| crystal | space group | functional | estimated E_gap [eV] |
|---|---|---|---|
| RbBaHgSb (rubidium barium mercury antimonide) | No. 216 | ML-hybrid DFT (HSE06) | 1.3 |
| BeMgTi2N4 (beryllium magnesium titanium nitride) | No. 121 | ML-hybrid DFT (HSE06) | 2.9 |